Estimates, from a fitted model

Columns: ML-estimated static dielectric constant; ML-estimated volume per atom [Å³]; ML-estimated highest phonon frequency [cm⁻¹]; ML-estimated Debye temperature [K]; ML-estimated shear modulus [GPa]
Sr2MoP2O10, 9.0, 13.5, 1187, 395, 35
Ba3SrBeSb2O10, 15.9, 14.8, 856, 368, 48
Ag5LaO4 (space group P21/c), 14.4, 16.2, 508, 213, 23
Ni2PtO4, 9.2, 10.4, 659, 423, 73
AsO2Cl, 6.0, 18.4, 933, 222, 11
YMn0.46Fe0.54O3, 19.6, 11.6, 656, 498, 73
CaLa2NiO5, 26.4, 13.7, 744, 390, 66
Li2Gd6Ti4NiO19, 31.0, 11.5, 772, 489, 80